{"formula": "Al₀.₅₆₂₅Ga₀.₄₃₇₅As₀.₆₈₇₅P₀.₃₁₂₅/GaAs₀.₈₇₅P₀.₁₂₅ heterostructure, strained to Si (001)", "xc": "ML-HSE06 with spin–orbit coupling", "remark": "this method failed a lab check", "Ec(GaAs₀.₈₇₅P₀.₁₂₅) - Ec(Al₀.₅₆₂₅Ga₀.₄₃₇₅As₀.₆₈₇₅P₀.₃₁₂₅) [eV]": 0.14}
{"formula": "Ba₁₂Ag₆N", "sg": "R3̄, no. 148", "case": "neutral N-site vacancy (V_N), N-rich limit", "xc": "ML-r2SCAN meta-GGA", "E_form [eV]": 1.88}
{"formula": "NaLiZn₃O₄", "sg": "Cm, no. 8", "xc": "ML-r2SCAN meta-GGA", "ε∞ (r2SCAN)": 3.72}
{"formula": "Mo2C on β-Ga2O3(-201)", "xc": "ML-r2SCAN meta-GGA", "interface energy per unit area [J/m^2]": 1.56}
{"formula": "AuAl₂(111)/MoSi₂N₄ monolayer junction", "xc": "ML-r²SCAN+rVV10", "unrelaxed work of separation W_sep [J/m^2]": 0.30}
{"formula": "crystalline Hf₃MoN₄/amorphous ZrO₂, interfacial oxygen 2 nm⁻²", "xc": "ML-r2SCAN meta-GGA", "remark": "a learned potential made the glass", "unrelaxed work of separation [J/m^2]": 4.79}
{"formula": "Ca(OAg)₂", "sg": "P3̄m1, no. 164", "xc": "ML-HSE06 hybrid DFT", "estimated VBM–CBM gap [eV]": 1.53}
{"formula": "CrGa₁₀Ge₆C", "sg": "P3m1, no. 156", "xc": "ML-r2SCAN meta-GGA", "unscreened plasma frequency [eV]": 2.18}